{"formula": "orthorhombic MgAg₅", "sg": "Cmmm", "xc": "ML-r2SCAN meta-GGA", "remark": "without LO-TO splitting", "highest phonon wavenumber at q = 0 (without LO–TO splitting) [1/cm]": 211}
{"formula": "LaZn (100)/SrMg (100) interface", "xc": "ML-r2SCAN+rVV10", "remark": "this method failed a lab check", "W_sep [J m⁻²]": 2.02}